ML-r²SCAN+rVV10 with HSE06 band edges predicts that P6/mmm TaB2(10-12) on Fm-3m CdF2(110), lattice match 2 (remark: this method failed a lab check) has an n-type Schottky barrier height of 0.12 eV.
ML-r²SCAN+U gives FeAlGd2O6 (space group #2) an effective mass of holes of 4.2 m₀.
ML-r²SCAN+rVV10 predicts that PbCd2Br6 (space group #12) has an effective mass of holes of 1.41 m₀.
ML-HSE06 + spin-orbit coupling predicts that In0.875Ga0.125As0.3125P0.6875/Zn0.5Cd0.5Se0.375Te0.625 on GaAs(110) (remark: this method failed a lab check) has a conduction band step from In0.875Ga0.125As0.3125P0.6875 to Zn0.5Cd0.5Se0.375Te0.625 of 0.19 eV.
ML-r²SCAN+rVV10 predicts that CH3NH3F (space group #160) has a conduction-band effective mass of 0.74 m₀.
ML-HSE06 predicts that the (110) surface plane of AgCuP4 (space group #14) (from the bulk band edges) has an E_vac − E_VBM of 5.17 eV.
ML-r2SCAN gives RhLuSr3O6 (space group #167) (300 K) a lattice contribution to thermal conductivity in the isotopically pure limit of 5.8 W/mK.
ML-r2SCAN gives the (12-31) surface plane of Zn3Au5Ca4 (space group #175) a vacuum work function of 3.29 eV.
ML-r²SCAN+rVV10 gives monolayer Bi2Te3 on Zn(0001) a Wad (unrelaxed) of 0.45 J/m².
ML-r2SCAN gives a neutral O monovacancy in Ir6YK3O19 (space group #146) (under oxygen-rich conditions) a defect formation enthalpy ΔHf of 0.21 eV.
ML-r²SCAN+rVV10 with HSE06 band edges gives Fe(110) on Ta2O5(100) (B-type pentoxide structure) an n-type Schottky barrier height of 1.04 eV.
ML-r2SCAN predicts that a neutral Si monovacancy in Y6Si3TeO2 (space group #12) (under silicon-rich conditions) has a defect formation enthalpy ΔHf of 1.78 eV.
ML-r2SCAN gives the (201) surface plane of NaAuI4O12 (space group #1) an E_vac − E_VBM of 7.24 eV.
ML-r2SCAN gives a neutral O vacancy in La6ZrO12 (space group R-3) (O-rich) a defect formation enthalpy ΔHf of -0.38 eV.
ML-r²SCAN+rVV10 predicts that CuLa3S5 (space group #15) has a static relative permittivity of 19.4.
ML-r²SCAN+rVV10 with HSE06 band edges gives a Fm-3m CeO2(111)/P-42_1m BaTe3(101) junction a valence band step from BaTe3 to CeO2 of -2.27 eV.
ML-r²SCAN+rVV10 gives a-Sn0.68Mg0.32O1.68 (remark: a learned potential made the glass) a Young's modulus of 130 GPa.
ML-RPBE predicts that the (2-1-12) surface plane of Nb10Si7 (space group #162) has a RPBE adsorption energy of H of -0.93 eV.
an ML model of a dielectric-dependent hybrid + spin-orbit coupling gives the β-AlGaO3–β-AlIn0.25Sc0.75O3 heterointerface on β-Al0.5Ga1.5O3(010) (remark: this method failed a lab check) a conduction band step from β-AlGaO3 to β-AlIn0.25Sc0.75O3 of 0.30 eV.
ML-r2SCAN gives HfGe2N4 (space group R3m) a B0 of 140 GPa.
ML-r2SCAN predicts that LiCa2Cu2Si4Ni4 (space group P4) has an estimated energy band gap of 0.00 eV.
ML-r²SCAN+rVV10 with HSE06 band edges predicts that CuZn(110)/β-YF3-structured YF3(010) has an n-type Schottky barrier height of 3.90 eV.
an ML model of the study of a defect (r²SCAN, against HSE06's band edges) predicts that a Si interstitial in strontium tungstate (space group #88) (remark: further charges may be stable) has a ΔHf of the defect at EF = E_VBM + Eg/2 in its most favorable growth limit of 2.58 eV.
ML-r2SCAN gives CdK2SiO4 (space group #29) a modulus of rigidity (G) of 22.6 GPa.